Calculated results with some random noise added

AlAs, Br interstitial migration, 1+ charge state
functional: approximate DFT-r2SCAN
migration barrier for 3D percolation: 0.92 eV